# Predictions of a model fitted to DFT for materials that may not exist (not simulated directly)

When a (100)-oriented cubic CdRh2Sb surface (space group Fm-3m, #225) is calculated with ML-r²SCAN+rVV10, the work function is 4.32 eV. When a (3-1-21)-oriented rhombohedral OsSn16Ca15O48 surface (space group R3, #146) (from the bulk band edges) is calculated with ML-HSE06 hybrid DFT, the ionization energy is 4.63 eV. When β-Al0.25In0.25Ga1.5O3/β-Al1.25Ga0.75O3 on β-Ga2O3(−201) is calculated with an ML model of a dielectric-dependent hybrid with spin–orbit coupling (remark: this method failed a lab check), the hole barrier from β-Al0.25In0.25Ga1.5O3 into β-Al1.25Ga0.75O3 is 0.40 eV. When Nb–Te–Se glass (10 at.% Nb, 80 at.% Te and 10 at.% Se) is calculated with ML-r²SCAN+rVV10 (remark: a learned potential made the glass), the formation energy per atom is -0.01 eV atom⁻¹. We ran ML-r2SCAN meta-GGA on amorphous Hf80Y13Zr7 oxynitride with 50% N (remark: a learned potential made the glass) and found that its static dielectric constant is 24.7. We ran ML-r2SCAN meta-GGA on K2SiO3 (space group Cmc21) and found that its ε_∞ is 2.41. We ran ML-r2SCAN meta-GGA on cubic Tl2NbKS4 (space group I-43m, #217) and found that its bulk modulus B_0 is 21.4 GPa. We ran ML-HSE06 with spin–orbit coupling on InAs0.125P0.875/CdSe on GaAs0.1875Sb0.8125(001) (remark: this method failed a lab check) and found that its electron barrier from InAs0.125P0.875 into CdSe is -0.17 eV. We ran ML-r²SCAN+rVV10 with HSE06 band edges on the cubic C(111)/SrAl2O4(0001) [P6322] heterointerface and found that its hole barrier from C into SrAl2O4 is 1.55 eV. When amorphous As78Sc22 oxynitride with 32% N is calculated with ML-r2SCAN meta-GGA (remark: a learned potential made the glass), the predicted band gap E_g including band-tail states is 2.60 eV. When a CeO2(111)/SiO2(001) [I-42d] stack is calculated with ML-r²SCAN+rVV10 (remark: this method failed a lab check), the work of separation W_sep is 2.37 J/m2. When trigonal PdIr14Sn14Cu2Ba7 (space group P3m1, #156) is calculated with ML-r2SCAN meta-GGA, the plasma frequency is 2.68 eV.